- YMg2Ni (Cmcm): ML-r²SCAN resistivity at 300 K 28.4 μΩ cm
- PuPt2 (Fd-3m): ML-GGA-PBEsol resistivity at 300 K 50 μΩ cm